Within an ML model of a dielectric-dependent hybrid+SOC, the interface of SrHfO3 with KNbO3 on AgNbO3(001) (remark: this method failed a lab check) is found to have a valence-band edge of the first layer above that of the second layer of -0.26 eV. the interface of KTaO3 with Pb0.5Ca0.5HfO3 on KTa0.75Nb0.25O3(001) was studied in an ML model of a dielectric-dependent hybrid+SOC (remark: this method failed a lab check), where its valence-band edge of the first layer above that of the second layer equals -1.14 eV. Within an ML model of a dielectric-dependent hybrid+SOC, Na0.5Ag0.5NbO3/CaSnO3 on GdScO3(001) (remark: this method failed a lab check) is found to have a valence-band edge of the first layer above that of the second layer of 1.39 eV. Within an ML model of a dielectric-dependent hybrid+SOC, the interface of BaTi0.75Sn0.25O3 with KNb0.75Ta0.25O3 on LaScO3(001) (remark: this method failed a lab check) is found to have a valence-band edge of the first layer above that of the second layer of -0.13 eV. the interface of β-Al1.25In0.25Ga0.5O3 with β-In0.5Al1.5O3 on β-Al0.5Ga1.5O3(001) was studied in an ML model of a dielectric-dependent hybrid+SOC (remark: this method failed a lab check), where its valence-band edge of the first layer above that of the second layer equals 0.00 eV. the interface of Ba0.5Pb0.5Hf0.25Ti0.75O3 with CaHfO3 on KNbO3(001) was studied in an ML model of a dielectric-dependent hybrid+SOC (remark: this method failed a lab check), where its valence-band edge of the first layer above that of the second layer equals 1.09 eV. Within an ML model of a dielectric-dependent hybrid+SOC, the interface of β-Ga0.75Al1.25O3 with β-Ga1.75In0.25O3 on β-AlGaO3(−201) (remark: this method failed a lab check) is found to have a valence-band edge of the first layer above that of the second layer of -0.50 eV. Within an ML model of a dielectric-dependent hybrid+SOC, the interface of AgNbO3 with KNb0.5Ta0.5O3 on KNbO3(001) (remark: this method failed a lab check) is found to have a valence-band edge of the first layer above that of the second layer of 0.75 eV. Within an ML model of a dielectric-dependent hybrid+SOC, the interface of β-Al0.5In0.25Ga1.25O3 with β-AlGaO3 on β-Al0.25Ga1.75O3(−201) (remark: this method failed a lab check) is found to have a valence-band edge of the first layer above that of the second layer of 0.36 eV. the interface of La0.5Y0.5Al0.5Sc0.5O3 with Pb0.5Ba0.5SnO3 on NdScO3(001) was studied in an ML model of a dielectric-dependent hybrid+SOC (remark: this method failed a lab check), where its valence-band edge of the first layer above that of the second layer equals -0.09 eV. β-Al0.75Ga1.25O3/β-Al0.5In0.25Ga1.25O3 on β-Al1.5In0.5O3(010) was studied in an ML model of a dielectric-dependent hybrid+SOC (remark: this method failed a lab check), where its valence-band edge of the first layer above that of the second layer equals -0.08 eV. Within an ML model of a dielectric-dependent hybrid+SOC, the interface of PbHfO3 with PbTiO3 on KTa0.75Sb0.25O3(001) (remark: this method failed a lab check) is found to have a valence-band edge of the first layer above that of the second layer of -0.30 eV. Within an ML model of a dielectric-dependent hybrid+SOC, the interface of PbGe0.75Zr0.25O3 with CaSnO3 on GdScO3(001) (remark: this method failed a lab check) is found to have a valence-band edge of the first layer above that of the second layer of 1.48 eV. Within an ML model of a dielectric-dependent hybrid+SOC, the interface of Sr0.5Ba0.5HfO3 with LaSc0.75Ga0.25O3 on SrTiO3(001) (remark: this method failed a lab check) is found to have a valence-band edge of the first layer above that of the second layer of -0.45 eV. Within an ML model of a dielectric-dependent hybrid+SOC, the interface of β-Ga2O3 with β-AlGaO3 on β-Al1.5In0.5O3(001) (remark: this method failed a lab check) is found to have a valence-band edge of the first layer above that of the second layer of 0.10 eV. Within an ML model of a dielectric-dependent hybrid+SOC, β-Al1.5In0.5O3/β-AlIn0.5Ga0.5O3 on β-Al0.25In0.25Ga1.5O3(010) (remark: this method failed a lab check) is found to have a valence-band edge of the first layer above that of the second layer of -0.17 eV. Within an ML model of a dielectric-dependent hybrid+SOC, β-Al0.25In0.25Ga1.5O3/β-Al0.75Ga1.25O3 on β-Al0.5Ga1.5O3(001) (remark: this method failed a lab check) is found to have a valence-band edge of the first layer above that of the second layer of 0.10 eV. Within an ML model of a dielectric-dependent hybrid+SOC, Ba0.5Pb0.5SnO3/KTaO3 on KTa0.25Sb0.75O3(001) (remark: this method failed a lab check) is found to have a valence-band edge of the first layer above that of the second layer of 0.38 eV. BiYO3/Sr0.5Pb0.5ZrO3 on K0.5Ag0.5NbO3(001) was studied in an ML model of a dielectric-dependent hybrid+SOC (remark: this method failed a lab check), where its valence-band edge of the first layer above that of the second layer equals 0.16 eV. Within an ML model of a dielectric-dependent hybrid+SOC, the interface of β-Ga1.5In0.5O3 with β-Ga1.25Al0.75O3 on β-Al0.5In0.25Ga1.25O3(010) (remark: this method failed a lab check) is found to have a valence-band edge of the first layer above that of the second layer of 0.01 eV. Within an ML model of a dielectric-dependent hybrid+SOC, the interface of Pb0.5Ba0.5SnO3 with CaSnO3 on PrScO3(001) (remark: this method failed a lab check) is found to have a valence-band edge of the first layer above that of the second layer of 0.75 eV. Within an ML model of a dielectric-dependent hybrid+SOC, the interface of SrSnO3 with K0.5Na0.5Ta0.5Nb0.5O3 on LaScO3(001) (remark: this method failed a lab check) is found to have a valence-band edge of the first layer above that of the second layer of -0.65 eV. the interface of K0.5Ag0.5Nb0.75Sb0.25O3 with Ca0.5Sr0.5ZrO3 on K0.5Ag0.5Nb0.75Sb0.25O3(001) was studied in an ML model of a dielectric-dependent hybrid+SOC (remark: this method failed a lab check), where its valence-band edge of the first layer above that of the second layer equals 0.54 eV. Within an ML model of a dielectric-dependent hybrid+SOC, Ca0.5Pb0.5Zr0.75Hf0.25O3/PbSnO3 on SrTiO3(001) (remark: this method failed a lab check) is found to have a valence-band edge of the first layer above that of the second layer of 0.62 eV.